Rough figures, taken from calculations and perturbed at random

β-Ga<sub>2</sub>O<sub>3</sub>, In-S pair (In<sub>Ga</sub>–S<sub>O</sub>) / approximate HSE06 / pair binding energy (positive = bound) for neutral defects: 0.22 eV
m-HfO<sub>2</sub>, Si-vacancy pair (Si<sub>Hf</sub>–Vac<sub>O</sub>) / approximate HSE06 / pair binding energy (positive = bound) for Si<sub>Hf</sub><sup>0</sup> + Vac<sub>O</sub><sup>0</sup> → (Si<sub>Hf</sub>-Vac<sub>O</sub>)<sup>0</sup>: 0.93 eV
α-quartz SiO<sub>2</sub>, Mg-Na pair (Mg<sub>Si</sub>–Na<sub>i</sub>) / approximate HSE06 (remark: the host may rearrange around Mg_Si(0)) / pair binding energy (positive = bound) for neutral defects: 7.25 eV
diamond cubic Si (Fd-3m), C on Si's site next to interstitial Na / approximate HSE06 / pair binding energy (positive = bound) for C<sub>Si</sub><sup>0</sup> + Na<sub>i</sub><sup>1+</sup> → (C<sub>Si</sub>-Na<sub>i</sub>)<sup>1+</sup>: 0.05 eV
rutile SnO<sub>2</sub> (P4<sub>2</sub>/mnm), vacancy-H pair (Vac<sub>Sn</sub>–H<sub>i</sub>) / approximate HSE06 (remark: v_Sn–H_i(+1) can rearrange into a lower defect; the host may rearrange around v_Sn–H_i(+1); v_Sn–H_i can rearrange into a lower defect; v_Sn(0) can rearrange into a lower defect; the host may rearrange around v_Sn(0); v_Sn can rearrange into a lower defect) / pair binding energy (positive = bound) for Vac<sub>Sn</sub><sup>0</sup> + H<sub>i</sub><sup>1+</sup> → (Vac<sub>Sn</sub>-H<sub>i</sub>)<sup>1+</sup>: 1.62 eV
Ge-I, As-S pair (As<sub>Ge</sub>–S<sub>Ge</sub>) / approximate HSE06 / pair binding energy (positive = bound) for Fermi level at the valence band maximum: 0.29 eV
c-BN, O-vacancy pair (O<sub>N</sub>–Vac<sub>N</sub>) / approximate HSE06 (remark: O_N–v_N can rearrange into a lower defect; v_N can rearrange into a lower defect) / pair binding energy (positive = bound) for Fermi level at the conduction band minimum: 1.72 eV
zincite (ZnO), zinc divacancy (Vac<sub>Zn</sub>–Vac<sub>Zn</sub>) / approximate HSE06 (remark: the host may rearrange around v_Zn–v_Zn(-1)) / pair binding energy (positive = bound) for Vac<sub>Zn</sub><sup>1-</sup> + Vac<sub>Zn</sub><sup>0</sup> → (Vac<sub>Zn</sub>-Vac<sub>Zn</sub>)<sup>1-</sup>: 1.52 eV
monoclinic InGaZnO<sub>4</sub> (indium gallium zinc oxide) (P2/m), Ga-Zn pair (Ga<sub>Zn</sub>–Zn<sub>Ga</sub>), compositionally ordered alloy / approximate HSE06 / pair binding energy (positive = bound) for Ga<sub>Zn</sub><sup>1+</sup> + Zn<sub>Ga</sub><sup>1-</sup> → (Ga<sub>Zn</sub>-Zn<sub>Ga</sub>)<sup>0</sup>: 0.45 eV
HfZrO4 (Pc), C on O's site next to Y on Hf's site, an ordered alloy / approximate HSE06 / pair binding energy (positive = bound) for neutral defects: 2.37 eV
hexagonal GeO<sub>2</sub>, Y-vacancy pair (Y<sub>Ge</sub>–Vac<sub>O</sub>) / approximate HSE06 (remark: Y_Ge can rearrange into a lower defect) / pair binding energy (positive = bound) for Y<sub>Ge</sub><sup>1-</sup> + Vac<sub>O</sub><sup>2+</sup> → (Y<sub>Ge</sub>-Vac<sub>O</sub>)<sup>1+</sup>: 2.34 eV
cubic ZnS, Ag-H pair (Ag<sub>Zn</sub>–H<sub>i</sub>) / approximate HSE06 / pair binding energy (positive = bound) for Ag<sub>Zn</sub><sup>0</sup> + H<sub>i</sub><sup>1+</sup> → (Ag<sub>Zn</sub>-H<sub>i</sub>)<sup>1+</sup>: 0.88 eV